According to ML-r2SCAN+rVV10, monoclinic PbTi₃O₇(001) on tetragonal FeF₂(001) (remark: this method failed a lab check) has a W_sep of 1.28 J/m2.